## CdCa₃Te₄ (P4/mmm), at a temperature of 300 K
ML-r2SCAN+rVV10 results
Γ_4ph as a percentage of Γ_total for heat-carrying phonons: 22.2

## MoMg₃O₆ (P2₁/c), at a temperature of 300 K
ML-DFT (r2SCAN) results
Γ_4ph as a percentage of Γ_total for heat-carrying phonons: 18.2

## ordered Hg₀.₂₅Zn₀.₇₅O (Pmn2₁), at a temperature of 300 K
ML-DFT (r2SCAN) results
Γ_4ph as a percentage of Γ_total for heat-carrying phonons: 18.4

## Fe₁₅MnO₁₈ (C2/m), at a temperature of 300 K
ML-r2SCAN+U results
Γ_4ph as a percentage of Γ_total for heat-carrying phonons: 5.17

## SnFe₂Au₆S₈ (P4̄m2), at a temperature of 300 K
ML-DFT (r2SCAN) results
Γ_4ph as a percentage of Γ_total for heat-carrying phonons: 26.6

## Sc₂In₂MgNiO₈ (Pm), at a temperature of 300 K
ML-DFT (r2SCAN) results
Γ_4ph as a percentage of Γ_total for heat-carrying phonons: 4.29

## TbSeI (Cmce), at a temperature of 300 K
ML-r2SCAN+rVV10 results
Γ_4ph as a percentage of Γ_total for heat-carrying phonons: 13.8

## ordered TcSe₁.₅S₀.₅ (P1̄), at a temperature of 300 K
ML-r2SCAN+rVV10 results
Γ_4ph as a percentage of Γ_total for heat-carrying phonons: 2.57